At the ML-r²SCAN level, La8Hf4Si3N6 (Cmce) shows a shear modulus of 54 GPa.

According to ML-r2SCAN+rVV10, Ba12Ga8CuAu3 (P-42m) has a shear modulus of 11.7 GPa.

At the ML-r²SCAN level, ScAl2H (C2/m) shows a shear modulus of 55 GPa.

At the ML-r²SCAN level, antiperovskite Nd3AlC shows a shear modulus of 48.8 GPa.

At the ML-r2SCAN+rVV10 level, Sr2CoGeGa5 (Cmc21) shows a shear modulus of 36.8 GPa.

At the ML-r²SCAN level, K9Rb3ReI3O20 (P2/c) shows a shear modulus of 17.6 GPa.

According to ML-r²SCAN, Hf3HgFe2 (P63/mmc) has a shear modulus of 49.1 GPa.

At the ML-r2SCAN+rVV10 level, Rb2AgSbS4 (Pnn2) shows a shear modulus of 10.9 GPa.